# Learned estimates of DFT results for possibly hypothetical materials (not first-principles results)

Calculations on orthorhombic Lu4O (001) in Cmce with ML-r2SCAN yield a specific surface energy of 1.18 J/m².
Calculations on the (100) surface of Al5BiP4 in Pmm2 with ML-r2SCAN+rVV10 yield a specific surface energy of 0.91 J/m².
Calculations on the (10-11) surface of Zr2SiO6 in P61 with ML-r2SCAN yield a specific surface energy of 1.30 J/m².
With ML-r2SCAN, we obtain for tetragonal Cs2OSn4 (110) in I4/mmm a specific surface energy of 0.19 J/m².